Surrogate-model predictions

Formula; Space group; System; Functional; Remark; Result
α-Al2O3; -; one K atom in an interstitial position with Sr at a site normally held by Al as its nearest neighbour; estimated HSE06; -; complex binding energy, Sr_Al(0) + K_i(+1) → Sr_Al–K_i(+1) 0.47 eV
monoclinic HfO2; P21/c; substitutional Re on the Hf site next to Lu occupying one Hf site; ML-predicted HSE06; -; binding energy with the Fermi level at the host's own trapped hole's level 0.23 eV
SiC; F-43m; Cd_C bound to a nearest-neighbour C vacancy in charge state +2, 3C; estimated r2SCAN; -; hopping barrier for long-range diffusion 5.59 eV
α-GaN; -; 1NN complex of substitutional Re on the Ga site with an extra H atom between lattice sites; ML-HSE06; shallow levels aren't counted; ε(0/-1) referenced to the valence band edge 3.18 eV
diamond cubic Si; -; complex of a vacancy and vanadium in an interstitial position; ML-estimated HSE06; -; binding energy (positive if they attract) (v_Si(-1) + vanadium_i(0) → v_Si–vanadium_i(-1)) 3.01 eV